{"compound": "Hf₂Mn₆Al₂ReRh₉", "space_group": "P321", "method": "ML-DFT-r2SCAN", "product of resistivity and mean free path [×10⁻¹⁶ Ω m²]": 29.4}
{"compound": "NiPt₂Ge", "space_group": "P3̄m1", "method": "ML-DFT-r2SCAN", "product of resistivity and mean free path [×10⁻¹⁶ Ω m²]": 13.1}